Predictions of a model fitted to DFT for materials that may not exist (not simulated directly)

Q: What does ML-r2SCAN+rVV10 give for non-crystalline As8P10Se82 (remark: a learned potential made the glass)?
A: The Young's modulus is 13.0 GPa.

Task: estimate the ML-r2SCAN+rVV10 result for non-crystalline Si0.87Hf0.13O2 (remark: a learned potential made the glass).
Answer: Young's modulus 69 GPa

Task: estimate the ML-r²SCAN result for a-Fe66P14Si7Zr13 (remark: a learned potential made the glass; the modulus is about 15% above a fully relaxed glass's).
Answer: Young's modulus 140 GPa

Task: estimate the ML-r2SCAN+rVV10 result for amorphous La oxynitride with 42% N (remark: a learned potential made the glass).
Answer: Young's modulus 65 GPa

Task: estimate the ML-r²SCAN result for non-crystalline Ni12P78Ti10 (remark: a learned potential made the glass; the modulus is about 15% above a fully relaxed glass's).
Answer: Young's modulus 75 GPa

Q: What does ML-r2SCAN+rVV10 give for non-crystalline Al2O3-TiO2-Ta2O5 (30.5 mol% TiO2 and 8.5 mol% Ta2O5, balance Al2O3) (remark: a learned potential made the glass)?
A: The Young's modulus is 149 GPa.

Q: What does ML-r2SCAN+rVV10 give for non-crystalline N0.4H0.26B0.23Si0.11 (2.636 g/cc) (remark: a learned potential made the glass)?
A: The Young's modulus is 246 GPa.

Q: What does ML-r2SCAN+rVV10 give for amorphous Ta40Hf37Al23 oxide (remark: a learned potential made the glass)?
A: The Young's modulus is 121 GPa.

Q: What does ML-r2SCAN+rVV10 give for non-crystalline Al0.73La0.27O1.5 (remark: a learned potential made the glass)?
A: The Young's modulus is 112 GPa.

Task: estimate the ML-r²SCAN result for a-Ni29Sn71 (remark: a learned potential made the glass; the modulus is about 15% above a fully relaxed glass's).
Answer: Young's modulus 54 GPa

Q: What does ML-r2SCAN+rVV10 give for amorphous Ge19Te30Si51 (remark: a learned potential made the glass)?
A: The Young's modulus is 51.4 GPa.

Task: estimate the ML-r2SCAN+rVV10 result for non-crystalline Ga2O3-SiO2-MgO (29 mol% Ga2O3 and 14.2 mol% MgO, balance SiO2) (remark: a learned potential made the glass).
Answer: Young's modulus 82 GPa